ML estimates for materials that may not exist

1. Ca2 Mn1 N3 (space group No. 15), neutral Va(Mn), Mn-rich: ML-r2SCAN E_f 4.61 eV
2. O6 Pd1 Y2 Zn1 (space group No. 15): ML-r2SCAN low-frequency dielectric constant 18.7
3. InP0.5Sb0.5/AlAs heterostructure, coherently strained to (001)-oriented GaSb: ML-HSE06 with spin–orbit coupling (remark: this method failed a lab check) electron barrier from the first layer into the second layer 0.27 eV
4. Ca1 Cd1 Se2(10-10) surface (space group No. 194): ML-r2SCAN ionisation energy 5.37 eV
5. Ag4 La3 Zn4 (space group No. 224): ML-r2SCAN ħω_p 3.51 eV
6. Ag3 Ga1 O5 Si1 (space group No. 9), silver–gallium anti-site defect pair, charge: 0: ML-r2SCAN antisite pair formation energy (nearby sites) 2.27 eV
7. ML SnO on a TiS2 electrode: ML-r²SCAN+rVV10 ideal work of separation (unrelaxed) 0.25 J/m^2
8. Li4 O5 W1 (space group No. 2), H(i): ML-r²SCAN with HSE06 band edges (remark: further charges may be stable) transition level ε(+1/0) measured from the VBM 3.95 eV